RhAgInMg$_3$Ba [C2, No. 5]; ML-DFT-r2SCAN; worst-axis ρ$_{0λ}$ 28.6 ×10⁻¹⁶ Ω m²
Cs2GeAs2 [Ibam]; ML-r²SCAN+rVV10; pressure coefficient of the band gap dE_g/dP -14 meV/GPa
PbPdU [P-62m, No. 189]; ML-DFT-r2SCAN; reflectivity for light of wavelength 650 nm 55.2 %
SrPd2SnAs [P4/nmm]; ML-DFT-r2SCAN; first (lowest) plasmon energy 12.8 eV